Neural-network predictions for possibly hypothetical materials (not first-principles results).

[ML-r2SCAN+rVV10] bilayer Ta2Te (remark: this method failed a lab check): W_sep = 0.52 J/m²
[ML-r2SCAN+rVV10] two-layer Ta2SnSe6 slab (remark: this method failed a lab check): W_sep = 0.32 J/m²
[ML-r2SCAN+rVV10] bilayer ReTeCl (remark: this method failed a lab check): W_sep = 0.30 J/m²
[ML-r2SCAN+rVV10] two-layer ZrTeS slab (remark: this method failed a lab check): W_sep = 0.28 J/m²